Surrogate-model predictions

[ML-estimated r2SCAN+rVV10] P4/nmm AgLaOS(001) on Pm-3m TlCl(100): work of interfacial separation = 0.78 J/m2
[ML-estimated r2SCAN+rVV10] Pm-3n V3Si(111) on Pmc21 InGaN2(110) [wurtzite (10-10)] (remark: this method failed a lab check: work of separation): work of interfacial separation = 3.49 J/m2